Calculated results with some random noise added

formula  symmetry  case  method  transition level below conduction band (+2/+1) [eV]
HfZrO4  Pc  F on O's site next to a vacancy of O, an ordered alloy  approximate HSE06  1.5